Predictions of a model fitted to DFT

We ran ML-r2SCAN+rVV10 and r2SCAN on ZnHgTeS [P-1] and found that its elastic constant (C11) is 75 GPa.
When In5RhPr [P4/mmm] is calculated with ML-r2SCAN meta-GGA, the elastic constant (C11) is 139 GPa.
We ran ML-r2SCAN meta-GGA on Ba3AgSr2 [Cm] and found that its elastic constant (C11) is 19 GPa.
When Al3Au2NiZr2Hf [Amm2] is calculated with ML-r2SCAN meta-GGA, the elastic constant (C11) is 208 GPa.